{"compound": "silicon aluminum oxynitride glass (Al/(Si+Al) = 0.14, N/(N+O) = 0.63)", "method": "ML-r2SCAN+rVV10", "remark": "a learned potential made the glass", "density [g cm⁻³]": 2.90}
{"compound": "In2O3 (indium sesquioxide)", "space_group": "Ia-3, #206", "system": "substitutional silicon on the indium site", "method": "ML-r2SCAN with HSE06 band edges", "remark": "further charges may be stable", "(0/+1) donor level above the valence band [eV]": 2.57}